ML estimates for possibly hypothetical materials (not simulated directly).

We ran ML-RPBE on the (111) facet of Cu2MoNi20Si6 (Fm-3m, cubic) and found that its DFT-RPBE adsorption energy E_ads of O is 0.01 eV.
When the (103) facet of HfNbPdTi (P4mm, tetragonal) is calculated with ML-RPBE, the DFT-RPBE adsorption energy E_ads of C is 0.36 eV.
When the (110) surface of Ni9Te8Mo3Se4 (P-43m) is calculated with ML-r²SCAN, the E_ads of CO (r2SCAN) is -1.62 eV.
We ran an ML model of the study of adsorption in HSE06+D4 (starting from r²SCAN+rVV10's structures) on the (021) surface of NaTa3N5 (Cmcm) and found that its CO adsorption energy (HSE06+D4) is -1.32 eV.
We ran ML-BEEF-vdW, on RPBE's structures on the (100) facet of BaFeN3 (Cmm2, orthorhombic) and found that its energy of adsorption Ead of hydrogen at the BEEF-vdW level is -0.11 eV.
We ran ML-r²SCAN on the (001) facet of Mn3OsPdTa7 (P4/nmm, tetragonal) and found that its r2SCAN-calculated fluorine adsorption energy ΔE_F is -1.51 eV.
We ran an ML model of the study of adsorption in HSE06+D4 (starting from r²SCAN's structures) on the (110) facet of W31Zn (Fm-3m, cubic) and found that its E_ads(H) from HSE06+D4 is -1.10 eV.
When the (110) facet of Ga2GeSe (I-42d, tetragonal) is calculated with an ML model of the study of adsorption in HSE06+D4 (starting from r²SCAN's structures), the COOH adsorption energy (HSE06+D4) is -0.50 eV.
When the (211) facet of AcHf2N3 (I4/mmm, tetragonal) is calculated with ML-r²SCAN, the r2SCAN-calculated hydrogen adsorption energy ΔE_H is -1.11 eV.
We ran ML-r²SCAN on the (11-20) facet of ErS8V6 (R-3, rhombohedral) and found that its r2SCAN-calculated hydrogen adsorption energy ΔE_H is -0.15 eV.
When the (112) facet of Ir3Mg (I4/mmm, tetragonal) is calculated with an ML model of the study of adsorption in HSE06+D4 (starting from r²SCAN's structures), the E_ads(S) from HSE06+D4 is -2.55 eV.
We ran an ML model of the study of adsorption in HSE06+D4 (starting from r²SCAN's structures) on the (011) facet of CdCrO4 (Cmcm, orthorhombic) and found that its NH3 adsorption energy (HSE06+D4) is -1.25 eV.
We ran an ML model of the study of adsorption in HSE06+D4 (starting from r²SCAN's structures) on the (100) surface of AgRhRuO4 (Pnma) and found that its E_ads(F) from HSE06+D4 is 0.12 eV.
When the (102) facet of RhRu4V5 (P4/mmm, tetragonal) is calculated with ML-RPBE, the DFT-RPBE adsorption energy E_ads of H is -0.71 eV.
We ran ML-r²SCAN on the (013) facet of GeSbSe2Y4 (P2/m, monoclinic) and found that its r2SCAN-calculated fluorine adsorption energy ΔE_F is -2.13 eV.
We ran an ML model of the study of adsorption in HSE06 (starting from r²SCAN's structures) on the (100) facet of P2Pt8Sr (C2/m, monoclinic) and found that its Cl adsorption energy (HSE06) is -1.48 eV.
When the (015) facet of BaO5Sn2 (Immm, orthorhombic) is calculated with an ML model of the study of adsorption in HSE06 (starting from r²SCAN's structures), the H adsorption energy (HSE06) is -0.83 eV.
When the (023) facet of LiNb2O5 (Cmcm, orthorhombic) is calculated with an ML model of the study of adsorption in HSE06+D4 (starting from r²SCAN's structures), the E_ads(H) from HSE06+D4 is -0.15 eV.
We ran an ML model of the study of adsorption in HSE06+D4 (starting from r²SCAN+rVV10's structures) on the (001) facet of CN4Ti2 (P1, triclinic) and found that its E_ads(S) from HSE06+D4 is 0.07 eV.
When the (131) surface of CeCo2Si (Cmcm) is calculated with an ML model of the study of adsorption in HSE06 (starting from r²SCAN's structures), the H2O adsorption energy (HSE06) is -0.78 eV.
We ran ML-RPBE on the (10-11) facet of Hf3Ni4RhS7 (P312, trigonal) and found that its DFT-RPBE adsorption energy E_ads of H is -0.25 eV.
When the (101) surface of CdSiAs2 (I-42d) is calculated with ML-RPBE, the DFT-RPBE adsorption energy E_ads of H is 0.11 eV.
When the (212) surface of Mn2FeInN (P4/mmm) is calculated with ML-r²SCAN, the r2SCAN-calculated chlorine adsorption energy ΔE_Cl is -1.59 eV.
When the (10-10) facet of AgS8Ta4 (P3m1, trigonal) is calculated with ML-r²SCAN, the r2SCAN-calculated nitrogen adsorption energy ΔE_N is -0.82 eV.
We ran an ML model of the study of adsorption in HSE06+D4 (starting from r²SCAN's structures) on the (10-1) facet of Co2Ge3O8 (C2/m, monoclinic) and found that its H2O adsorption energy (HSE06+D4) is -1.11 eV.
We ran ML-RPBE on the (010) facet of AuCu3N (Cmcm, orthorhombic) and found that its RPBE Ead(CO) is -0.56 eV.
We ran an ML model of the study of adsorption in HSE06 (starting from r²SCAN's structures) on the (10-1) surface of Na2Sr4Y7Pd2 (Pm) and found that its O adsorption energy (HSE06) is -3.25 eV.
We ran ML-RPBE on the (111) facet of FeMn4Ni15 (P4/mmm, tetragonal) and found that its DFT-RPBE adsorption energy E_ads of N is -0.20 eV.
When the (100) facet of BiCTi2 (Pmmn, orthorhombic) is calculated with an ML model of the study of adsorption in HSE06 (starting from r²SCAN's structures), the S adsorption energy (HSE06) is -2.35 eV.
When the (001) facet of Ni2VZn (P4/mmm, tetragonal) is calculated with an ML model of the study of adsorption in HSE06 (starting from r²SCAN's structures), the NH3 adsorption energy (HSE06) is -0.63 eV.
When the (2-1-12) facet of Se3V2 (P-31c, trigonal) is calculated with ML-r²SCAN, the r2SCAN-calculated fluorine adsorption energy ΔE_F is -0.69 eV.
When the (01-18) facet of GaP2Pd (R3m, rhombohedral) is calculated with ML-RPBE, the DFT-RPBE adsorption energy E_ads of N is 0.45 eV.